According to ML-r2SCAN meta-GGA, an amorphous SiO2–HfO2 dielectric stack incorporating a layer of Tb–Th–O with cation fractions of 50% Tb and 50% Th (remark: a learned potential made the glass; this method failed a lab check; the HfO2 is largely crystalline) has a V_t shift of -0.39 V.
At the ML-r2SCAN meta-GGA level, an amorphous SiO2–HfO2 dielectric stack incorporating a layer of V–Bi–O with cation fractions of 75% V and 25% Bi (remark: a learned potential made the glass; this method failed a lab check; the HfO2 is largely crystalline) shows a V_t shift of -0.37 V.
At the ML-r2SCAN meta-GGA level, an amorphous SiO2–HfO2 dielectric stack incorporating a layer of Sc–Sr–O with cation fractions of 75% Sc and 25% Sr (remark: a learned potential made the glass; this method failed a lab check; the HfO2 is largely crystalline) shows a V_t shift of -0.45 V.
At the ML-r2SCAN meta-GGA level, an amorphous SiO2–HfO2 dielectric stack incorporating a layer of Pr–P–O with cation fractions of 75% Pr and 25% P (remark: a learned potential made the glass; this method failed a lab check; the HfO2 is largely crystalline) shows a V_t shift of -0.52 V.
At the ML-r2SCAN meta-GGA level, a-SiO2/(Cs,U)O_x/a-HfO2 (interlayer with Cs:U = 50:50 and 3.6×10¹⁴ cations cm⁻²) (remark: a learned potential made the glass; this method failed a lab check; the HfO2 is largely crystalline) shows a V_t shift of -0.86 V.
According to ML-r2SCAN meta-GGA, an amorphous SiO2–HfO2 dielectric stack incorporating a layer of Al–Ra–O with cation fractions of 50% Al and 50% Ra (remark: a learned potential made the glass; this method failed a lab check; the HfO2 is largely crystalline) has a V_t shift of -0.61 V.
According to ML-r2SCAN meta-GGA, the amorphous SiO2/HfO2 interface modified by a layer of tellurium oxide (remark: a learned potential made the glass; this method failed a lab check; the HfO2 is largely crystalline) has a V_t shift of -0.91 V.
According to ML-r2SCAN meta-GGA, an amorphous SiO2–HfO2 dielectric stack incorporating a layer of La–Mo–O with cation fractions of 50% La and 50% Mo (remark: a learned potential made the glass; this method failed a lab check; the HfO2 is largely crystalline) has a V_t shift of -0.44 V.